{"compound": "PbGd2O4 (lead gadolinium oxide)", "space_group": "Pnma", "method": "ML-r2SCAN meta-GGA", "average linear thermal expansion coefficient at 300 K [ppm/K]": 10.3}
{"compound": "amorphous Ta47Al36Pb17", "method": "ML-r2SCAN meta-GGA", "remark": "a learned potential made the glass", "formation energy E_f [eV/atom]": 0.09}
{"compound": "SiBI7", "space_group": "R3", "system": "(01-12) slab", "method": "ML-r2SCAN+rVV10", "valence band maximum below the vacuum level [eV]": 6.46}
{"compound": "Sc2IF5", "space_group": "Cmmm", "method": "ML-r2SCAN meta-GGA", "average electron effective mass [m0]": 2.19}
{"compound": "crystalline TaFeN2 on amorphous HfO2", "method": "ML-r2SCAN meta-GGA", "remark": "a learned potential made the glass; this method failed a lab check", "effective work function [eV]": 4.20}
{"compound": "melt-quenched amorphous (Bi2O3)0.429(SiO2)0.486(BaO)0.086", "method": "ML-r2SCAN with HSE06's shift", "remark": "a learned potential made the glass; this method failed a lab check", "estimated Tauc bandgap Eg [eV]": 3.72}
{"compound": "calcium orthosilicate", "space_group": "Imma", "method": "ML-r2SCAN meta-GGA", "Tr(κL)/3 of the isotopically pure material at 300 K (BTE, r2SCAN functional) [W/mK]": 6.4}
{"compound": "chalcopyrite silver gallium ditelluride", "system": "neutral Ga vacancy, Ga-rich", "method": "ML-r2SCAN+rVV10", "defect formation energy [eV]": 2.33}
{"compound": "film of cubic Ar(110) on cubic SrN2O6(110)", "method": "ML-r2SCAN+rVV10", "remark": "this method failed a lab check", "separation work [J m⁻²]": 0.12}
{"compound": "Ti2AlO (titanium aluminum oxide)", "space_group": "P6_3/mmc", "system": "neutral Al vacancy, Al-rich", "method": "ML-r2SCAN meta-GGA", "defect formation energy [eV]": 2.93}
{"compound": "chromium disulfide", "space_group": "P6_3/mmc", "system": "(10-12) slab", "method": "ML-r2SCAN+rVV10", "surface energy σ [J m⁻²]": 0.84}
{"compound": "SiAsS", "space_group": "Pnna", "system": "C on the As site", "method": "ML-HSE06 hybrid DFT", "remark": "further charges may be stable", "(0/-1) thermodynamic transition level above the valence band edge [eV]": 0.87}
{"compound": "crystalline WZrC2/a-HfSiO4, with 4.5 interfacial O atoms per nm²", "method": "ML-r2SCAN meta-GGA", "remark": "a learned potential made the glass; this method failed a lab check", "effective work function [eV]": 4.15}
{"compound": "Ra2YThAu11 intermetallic", "space_group": "Pmmn", "method": "ML-r2SCAN meta-GGA", "compression modulus [GPa]": 72}
{"compound": "Au3Cr7O12", "space_group": "P-62m", "method": "ML-HSE06 hybrid DFT", "high-frequency relative permittivity": 6.37}
{"compound": "BaMg3Zr4B8O24", "space_group": "P4/mmm", "method": "ML-r2SCAN meta-GGA", "shear modulus [GPa]": 71}